Estimates from a network trained on simulations (not calculations)

According to ML-DFT (r2SCAN), YMgTa2O3F9 (P1, no. 1) (300 K) has an isotopically pure lattice thermal conductivity of 1.7 W/(m K).

At the ML-DFT (r2SCAN) level, β-iron disilicide shows a mean lattice thermal conductivity with one isotope of each element at 300 K by the Boltzmann equation in r2SCAN of 27 W/(m K).

At the ML-r2SCAN+rVV10 level, La2TbAgSe3S2 (P-1, no. 2) (300 K) shows an isotopically pure lattice thermal conductivity of 1.4 W/(m K).

According to ML-DFT (r2SCAN), LaSbPtO6 (P21/c) has a mean lattice thermal conductivity with one isotope of each element at 300 K by the Boltzmann equation in r2SCAN of 6 W/(m K).

At the ML-DFT (r2SCAN) level, B2MoW2Se5S4 (P3m1, no. 156) (temperature: 300) shows a mean lattice thermal conductivity with one isotope of each element at 300 K by the Boltzmann equation in r2SCAN of 67 W/(m K).

At the ML-DFT (r2SCAN) level, Lu3GaO6 (P4/nbm, no. 125) shows a mean lattice thermal conductivity with one isotope of each element at 300 K by the Boltzmann equation in r2SCAN of 7 W/(m K).

According to ML-r2SCAN+rVV10, Ge2TeS (Pmc2_1, no. 26) has a mean lattice thermal conductivity with one isotope of each element at 300 K by the Boltzmann equation in r2SCAN of 2.0 W/(m K).

According to ML-DFT (r2SCAN), HoVO4 (I41/a) (at 300 K) has an isotopically pure lattice thermal conductivity of 7 W/(m K).

According to ML-r2SCAN+U, MnSeO3 (R-3) (at 300 K) has an isotopically pure lattice thermal conductivity of 2.6 W/(m K).

According to ML-DFT (r2SCAN), Mg2NbN3 (Cmc21) has a mean lattice thermal conductivity with one isotope of each element at 300 K by the Boltzmann equation in r2SCAN of 35 W/(m K).

At the ML-DFT (r2SCAN) level, Ti7V(CO3)16 (P-1, no. 2) (300 K) shows an isotopically pure lattice thermal conductivity of 2.4 W/(m K).

At the ML-DFT (r2SCAN) level, scandium disilicate (P2_1/c, no. 14) (temperature: 300) shows a mean lattice thermal conductivity with one isotope of each element at 300 K by the Boltzmann equation in r2SCAN of 8 W/(m K).

According to ML-DFT (r2SCAN), Mg2AlRhSeS3O (R3m) (temperature: 300) has a mean lattice thermal conductivity with one isotope of each element at 300 K by the Boltzmann equation in r2SCAN of 19 W/(m K).

According to ML-DFT (r2SCAN), Lu5Y5Ni8Al2Sn2Sb8 (I-4, no. 82) (temperature: 300) has a mean lattice thermal conductivity with one isotope of each element at 300 K by the Boltzmann equation in r2SCAN of 4 W/(m K).

At the ML-DFT (r2SCAN) level, ScCu3S3 (P-31m, no. 162) (300 K) shows an isotopically pure lattice thermal conductivity of 1.5 W/(m K).

At the ML-DFT (r2SCAN) level, Ge3P4 (P-43m, no. 215) shows a mean lattice thermal conductivity with one isotope of each element at 300 K by the Boltzmann equation in r2SCAN of 29 W/(m K).

According to ML-r2SCAN+rVV10, BiSbS3 (P21/m) has a mean lattice thermal conductivity with one isotope of each element at 300 K by the Boltzmann equation in r2SCAN of 1.6 W/(m K).

At the ML-DFT (r2SCAN) level, Ca16MgZn7Bi16 (P21/c) shows a mean lattice thermal conductivity with one isotope of each element at 300 K by the Boltzmann equation in r2SCAN of 0.8 W/(m K).

At the ML-DFT (r2SCAN) level, AgBiCr2O8 (P-3m1) (temperature: 300) shows a mean lattice thermal conductivity with one isotope of each element at 300 K by the Boltzmann equation in r2SCAN of 0.9 W/(m K).

At the ML-DFT (r2SCAN) level, aluminium oxyhydroxide (Pnma, no. 62) shows a mean lattice thermal conductivity with one isotope of each element at 300 K by the Boltzmann equation in r2SCAN of 30 W/(m K).

At the ML-r2SCAN+rVV10 level, MnZnIn10Hg9Te26 (P1) (at 300 K) shows an isotopically pure lattice thermal conductivity of 0.8 W/(m K).

At the ML-DFT (r2SCAN) level, Li6VZn2O12 (P2_1/c, no. 14) shows a mean lattice thermal conductivity with one isotope of each element at 300 K by the Boltzmann equation in r2SCAN of 2.3 W/(m K).

At the ML-DFT (r2SCAN) level, BaMgCuNiO4 (P-1, no. 2) (300 K) shows an isotopically pure lattice thermal conductivity of 4 W/(m K).

According to ML-r2SCAN+U, Na4CrSbO6 (C2, no. 5) (300 K) has an isotopically pure lattice thermal conductivity of 7 W/(m K).

According to ML-DFT (r2SCAN), Ba3Sr3Hf3Si3W2O24 (P-1, no. 2) (300 K) has an isotopically pure lattice thermal conductivity of 1.7 W/(m K).

At the ML-r2SCAN+rVV10 level, AlGeS3 (P-31m, no. 162) (300 K) shows an isotopically pure lattice thermal conductivity of 11 W/(m K).

At the ML-r2SCAN+rVV10 level, Cd2Hg2GePSe3 (P3, no. 143) shows a mean lattice thermal conductivity with one isotope of each element at 300 K by the Boltzmann equation in r2SCAN of 0.5 W/(m K).

According to ML-DFT (r2SCAN), AcVO4 (I4_1/amd, no. 141) (300 K) has an isotopically pure lattice thermal conductivity of 7 W/(m K).

At the ML-DFT (r2SCAN) level, Hf2ZrN4 (Cmcm, no. 63) shows a mean lattice thermal conductivity with one isotope of each element at 300 K by the Boltzmann equation in r2SCAN of 12 W/(m K).

According to ML-DFT (r2SCAN), Ca14Al2Ga8Sn7N24 (P1) (at 300 K) has an isotopically pure lattice thermal conductivity of 5 W/(m K).

According to ML-DFT (r2SCAN), calcium scandate (Cmcm, no. 63) has a mean lattice thermal conductivity with one isotope of each element at 300 K by the Boltzmann equation in r2SCAN of 11 W/(m K).

According to ML-DFT (r2SCAN), La24LuIn7O48 (Cm) (temperature: 300) has a mean lattice thermal conductivity with one isotope of each element at 300 K by the Boltzmann equation in r2SCAN of 4 W/(m K).